A fitted model's guesses for known or invented materials (not first-principles results):

With ML-hybrid DFT (HSE06), we obtain for ordered Cd0.5Zn0.5S0.75Se0.25(101) surface in C2, #5 (from the bulk band edges) an ionisation energy of 6.59 eV.

Calculations on the (001) surface of CsTbMnS3 in Cmcm (from the bulk band edges) with ML-r²SCAN+rVV10 (remark: 4f levels left out) yield an ionisation energy of 4.75 eV.

With ML-DFT (r2SCAN), we obtain for BaThS3(010) surface in Cmcm, #63 (from the bulk band edges) an ionisation energy of 4.63 eV.

With ML-hybrid DFT (HSE06), we obtain for the (010) surface of FeO3 in I222 (from the bulk band edges) an ionisation energy of 8.72 eV.

With ML-hybrid DFT (HSE06), we obtain for the (110) surface of BaP2O6 in C2/c (from the bulk band edges) an ionisation energy of 7.40 eV.

Calculations on Ca3Sc2O5F2(100) surface in I4/mmm, #139 (from the bulk band edges) with ML-hybrid DFT (HSE06) yield an ionisation energy of 5.26 eV.

Calculations on Y4Zr3O12(010) surface in P-1, #2 (from the bulk band edges) with ML-hybrid DFT (HSE06) yield an ionisation energy of 7.46 eV.

With ML-DFT (r2SCAN), we obtain for the (100) surface of K2NaLaO3 in P21/c (from the bulk band edges) an ionisation energy of 2.58 eV.

With ML-hybrid DFT (HSE06), we obtain for ordered CdSe0.5S0.5(11-23) surface in R3m, #160 (from the bulk band edges) an ionisation energy of 6.26 eV.

With ML-hybrid DFT (HSE06), we obtain for MnH2S2(101) surface in P42/nmc, #137 (from the bulk band edges) an ionisation energy of 6.05 eV.

With ML-hybrid DFT (HSE06), we obtain for NaCu2AsS4(110) surface in Pmn21, #31 (from the bulk band edges) an ionisation energy of 5.24 eV.

Calculations on K2Zn2Ti8O19(100) surface in C2, #5 (from the bulk band edges) with ML-DFT (r2SCAN) yield an ionisation energy of 5.75 eV.